Estimates, from a fitted model

Ga5.187Ag0.1222Cu1.0998Se7.591 has an ML-estimated band gap of approximately 1.55 electronvolts.
Fm-3m GeSn2 has an ML-estimated elastic stiffness c_44 of approximately 34 GPa.